Properties predicted by machine learning for possibly hypothetical materials (not calculations):

We ran ML-DFT-r2SCAN on Cd in Al at 700 K and found that its free energy of segregation to grain boundaries is -0.4 eV.
We ran ML-DFT-r2SCAN on Zr dissolved in Ti at 500 K and found that its free energy of segregation to grain boundaries is -0.2 eV.
When Sr dissolved in Ag at 400 K is calculated with ML-DFT-r2SCAN, the free energy of segregation to grain boundaries is -1.0 eV.
We ran ML-DFT-r2SCAN on Be dissolved in Al at 450 K and found that its free energy of segregation to grain boundaries is -0.4 eV.